Compound & Functional & Remark & Work of separation [J/m²] \\
\hline
CuAu (101) on a dititanium nitride (110) (anti-rutile type) substrate & ML-r2SCAN+rVV10 & this method failed a lab check & 3.18 \\
Sn(100) on CaSnO3(001) (orthorhombic perovskite structure) & ML-r2SCAN+rVV10 & this method failed a lab check & 1.01 \\
gold (001) on a calcium oxide (001) (rock salt type) substrate & ML-r2SCAN+rVV10 & this method failed a lab check & 0.87 \\
niobium (110) on a potassium magnesium fluoride (110) (cubic perovskite type) substrate & ML-r2SCAN+rVV10 & this method failed a lab check & 0.83 \\
rhenium (0001) on a lithium oxide (110) (antifluorite type) substrate & ML-r2SCAN+rVV10 & this method failed a lab check & 1.28 \\
copper (001) on a silica (001) (α-cristobalite structure) substrate & ML-r2SCAN+rVV10 & this method failed a lab check & 1.67 \\
Pt$_3$Sn (111) on a calcium oxide (110) (rock salt type) substrate & ML-r2SCAN+rVV10 & this method failed a lab check & 1.78 \\
In(101) on SrO(001) (rock salt structure) & ML-r2SCAN+rVV10 & this method failed a lab check & 0.72 \\
osmium (0001) on a Sn-terminated titanium tin carbide (0001) (211 MAX type) substrate & ML-r2SCAN+rVV10 & this method failed a lab check & 3.44 \\
potassium (110) on a carbon (111) (diamond structure) substrate & ML-r2SCAN+rVV10 & this method failed a lab check & 0.67 \\
iridium (111) on a lithium chloride (110) (rock salt type) substrate & ML-r2SCAN+rVV10 & this method failed a lab check & 0.63 \\
ruthenium aluminide (110) on a cobalt monosilicide (110) (FeSi type) substrate & ML-r2SCAN+rVV10 & this method failed a lab check & 3.78 \\